{"formula": "interface of InGaAs (37.5% In) with Al₀.₇₅Ga₀.₂₅As₀.₂₅Sb₀.₇₅ (substrate: In₀.₉₃₇₅Al₀.₀₆₂₅As(001))", "xc": "ML-HSE06+SOC", "remark": "this method failed a lab check", "conduction band offset ΔEc (positive if lower in the first layer) [eV]": 1.19}
{"formula": "In0.625Ga0.375As0.9375P0.0625/In0.75Al0.25As0.625P0.375 on InAs(001)", "xc": "ML-HSE06+SOC", "remark": "this method failed a lab check", "conduction band offset ΔEc (positive if lower in the first layer) [eV]": 0.43}
{"formula": "MgSe/In0.1875Ga0.8125Sb on InP(110)", "xc": "ML-HSE06+SOC", "remark": "this method failed a lab check", "conduction band offset ΔEc (positive if lower in the first layer) [eV]": -0.34}
{"formula": "interface of gallium antimonide with Al₀.₆₈₇₅Ga₀.₃₁₂₅As₀.₂₅Sb₀.₇₅ (substrate: InP(001))", "xc": "ML-HSE06+SOC", "remark": "this method failed a lab check", "conduction band offset ΔEc (positive if lower in the first layer) [eV]": 0.05}